According to ML-r²SCANh, ScAgO2 (R-3m, no. 166) has a high-frequency dielectric constant of 4.91.
According to ML-HSE06, ordered Ba0.5Sr0.5TiO3 (I4mm, no. 107) has a high-frequency dielectric constant of 4.98.
According to ML-r²SCAN+U and HSE06, ZnMnAs2O7 (P21/c, no. 14) has a high-frequency dielectric constant of 3.21.
At the ML-HSE06 level, Cs6V3Bi4N3O24 (P41, no. 76) shows a high-frequency dielectric constant of 3.28.
According to ML-r²SCANh, K2PbO3 (potassium metaplumbate) (Cmc21, no. 36) has a high-frequency dielectric constant of 3.23.
According to ML-r2SCAN, Zr7GeO8Se8 (R3, no. 146) has a high-frequency dielectric constant of 8.5.
According to ML-r2SCAN, BiScO4 (Cmmm, no. 65) has a high-frequency dielectric constant ε∞ (r2SCAN) of 5.36.
According to ML-r²SCAN and r²SCAN+rVV10, Zn2SnSiAs4 (I-42m) has a high-frequency dielectric constant of 12.6.